Machine-learning estimates, not calculations

Q: What does estimated hybrid DFT (HSE06) give for a C substitutional on O complexed with a Mn substitutional on Ce in ceria (CeO2)?
A: The E_b ((C_{O}-Mn_{Ce})••• formed from C_{O}•••• + Mn_{Ce}′, positive if bound) is 3.09 eV.

Q: What does surrogate hybrid DFT (HSE06) give for a F substitutional on S complexed with an O substitutional on S in 2H-WS2 (P6_3/mmc)?
A: The E_b ((F_{S}-O_{S})× formed from F_{S}× + O_{S}×, positive if bound) is 0.33 eV.

Task: estimate the surrogate hybrid DFT (HSE06) result for a Ta substitutional on Hf complexed with a Te substitutional on O in HfO2 (Pca2_1).
Answer: E_b ((Ta_{Hf}-Te_{O})••••••• formed from Ta_{Hf}• + Te_{O}••••••, positive if bound) -0.59 eV

Task: estimate the ML-predicted hybrid DFT (HSE06) result for a vacancy complexed with the Fe interstitial in diamond cubic Si (Fd-3m).
Answer: E_b ((V_{Si}-Fe_{i})× formed from V_{Si}′ + Fe_{i}•, positive if bound) 2.1 eV

Q: What does ML-estimated hybrid DFT (HSE06) give for a C substitutional on Al complexed with a Sc substitutional on Al in θ-Al2O3 (C2/m)?
A: The E_b (n-type limit, E_F = E_c, positive if bound) is 0.91 eV.

Q: What does ML-estimated hybrid DFT (HSE06) give for a Re substitutional on Zr complexed with a Si substitutional on Zr in monoclinic ZrO2?
A: The E_b (neutral defects, positive if bound) is 0.11 eV.

Task: estimate the ML-predicted hybrid DFT (HSE06) result for a Si-on-N antisite defect complexed with the Na interstitial in β-Si3N4 (P6_3/m).
Answer: E_b ((Si_{N}-Na_{i})•• formed from Si_{N}• + Na_{i}•, positive if bound) -0.56 eV

Task: estimate the estimated hybrid DFT (HSE06) result for a N substitutional on O complexed with a Sn substitutional on La in hexagonal La2O3.
Answer: E_b ((N_{O}-Sn_{La})× formed from N_{O}′ + Sn_{La}•, positive if bound) 0.85 eV

Q: What does ML-hybrid DFT (HSE06) give for a Ga substitutional on Si complexed with the Cu interstitial in 4H-SiC?
A: The E_b ((Ga_{Si}-Cu_{i})× formed from Ga_{Si}′ + Cu_{i}•, positive if bound) is 0.8 eV.

Task: estimate the surrogate hybrid DFT (HSE06) result for a Mo substitutional on Sn complexed with the H interstitial in tetragonal rutile SnO2.
Answer: E_b ((Mo_{Sn}-H_{i})• formed from Mo_{Sn}× + H_{i}•, positive if bound) 0.2 eV

Q: What does ML-hybrid DFT (HSE06) give for Sc on Y's site next to Sc on Y's site in cubic Y2O3 (Ia-3)?
A: The E_b (neutral defects, positive if bound) is 0.07 eV.

Q: What does ML-estimated hybrid DFT (HSE06) give for a Cl substitutional on N complexed with the F interstitial in α-GaN?
A: The E_b (p-type limit, E_F = E_v, positive if bound) is -0.07 eV.

Q: What does estimated hybrid DFT (HSE06) give for a Sc substitutional on Si complexed with a Si monovacancy in α-quartz SiO2 (P3_221)?
A: The E_b (neutral defects, positive if bound) is 2.88 eV.

Task: estimate the surrogate hybrid DFT (HSE06) result for a Sn substitutional on Ge complexed with the Li interstitial in rutile GeO2.
Answer: E_b ((Sn_{Ge}-Li_{i})• formed from Sn_{Ge}× + Li_{i}•, positive if bound) 0.03 eV

Task: estimate the surrogate hybrid DFT (HSE06) result for a Sn substitutional on Al complexed with the H interstitial in wurtzite AlN (P6_3mc).
Answer: E_b ((Sn_{Al}-H_{i})× formed from Sn_{Al}• + H_{i}′, positive if bound) 1.08 eV

Task: estimate the surrogate hybrid DFT (HSE06) result for a Cu substitutional on Al complexed with the Cl interstitial in zinc blende AlAs.
Answer: E_b ((Cu_{Al}-Cl_{i})′′′ formed from Cu_{Al}′′ + Cl_{i}′, positive if bound) -0.31 eV

Task: estimate the estimated hybrid DFT (HSE06) result for an Al substitutional on Ge complexed with a B substitutional on Ge in zinc blende SiGe (F-43m) (ordered mixed crystal).
Answer: E_b ((Al_{Ge}-B_{Ge})′′ formed from Al_{Ge}′ + B_{Ge}′, positive if bound) -0.27 eV

Task: estimate the surrogate hybrid DFT (HSE06) result for a vacancy of C next to interstitial F in C (Fd-3m).
Answer: E_b (p-type limit, E_F = E_v, positive if bound) 5.55 eV

Task: estimate the ML-predicted hybrid DFT (HSE06) result for an In substitutional on Zr complexed with the Mn interstitial in HfZrO4 (Pc) (ordered mixed crystal).
Answer: E_b (neutral defects, positive if bound) 3.35 eV

Task: estimate the ML-estimated hybrid DFT (HSE06) result for a C substitutional on Ga complexed with a Fe substitutional on In in CuAu-I ordered InGaAs2 (P-4m2) (ordered mixed crystal).
Answer: E_b ((C_{Ga}-Fe_{In})× formed from C_{Ga}• + Fe_{In}′, positive if bound) 0.26 eV

Task: estimate the surrogate hybrid DFT (HSE06) result for Sb on Sn's site next to interstitial H in α-SnO (P4/nmm).
Answer: E_b (neutral defects, positive if bound) -0.15 eV

Task: estimate the ML-estimated hybrid DFT (HSE06) result for a Li substitutional on Mg complexed with the Cu interstitial in periclase (MgO).
Answer: E_b (neutral defects, positive if bound) 6.57 eV

Task: estimate the ML-estimated hybrid DFT (HSE06) result for a S substitutional on O complexed with a Zn substitutional on Si in Si2N2O (Cmc2_1).
Answer: E_b (neutral defects, positive if bound) 2.67 eV

Q: What does ML-estimated hybrid DFT (HSE06) give for a Li substitutional on In complexed with a Sn substitutional on In in bixbyite In2O3?
A: The E_b (Fermi level at the host's own trapped hole's level, positive if bound) is -0.25 eV.

Task: estimate the ML-estimated hybrid DFT (HSE06) result for a Re substitutional on Ga complexed with an As monovacancy in zinc blende GaAs (F-43m).
Answer: E_b ((Re_{Ga}-V_{As})•• formed from Re_{Ga}• + V_{As}•, positive if bound) 0.38 eV

Task: estimate the estimated hybrid DFT (HSE06) result for an As substitutional on O complexed with a Ti monovacancy in rutile (TiO2).
Answer: E_b ((As_{O}-V_{Ti})••• formed from As_{O}••••••• + V_{Ti}′′′′, positive if bound) 4.26 eV

Q: What does ML-hybrid DFT (HSE06) give for a C substitutional on S complexed with a Fe substitutional on Mo in 2H-MoS2?
A: The E_b ((C_{S}-Fe_{Mo})× formed from C_{S}× + Fe_{Mo}×, positive if bound) is 0.13 eV.

Q: What does ML-hybrid DFT (HSE06) give for an O substitutional on P complexed with the Li interstitial in zinc blende InP?
A: The E_b ((O_{P}-Li_{i})•• formed from O_{P}• + Li_{i}•, positive if bound) is -0.16 eV.

Q: What does ML-hybrid DFT (HSE06) give for a Sc substitutional on Be complexed with a Si substitutional on O in wurtzite BeO?
A: The E_b ((Sc_{Be}-Si_{O})•••• formed from Sc_{Be}• + Si_{O}•••, positive if bound) is 0.45 eV.

Task: estimate the ML-estimated hybrid DFT (HSE06) result for Mg on Ga's site next to interstitial Ga in beta-Ga2O3 (C2/m).
Answer: E_b (E_F = E_v + E_g/2, positive if bound) 2 eV